Surrogate-model predictions

## P4/mbm YB4(100) on P-3m1 CaMg2N2(0001)
ML-r2SCAN+rVV10 results
remark: this method failed a lab check: work of separation
work of separation W$_{sep}$: 1.25 J/m^2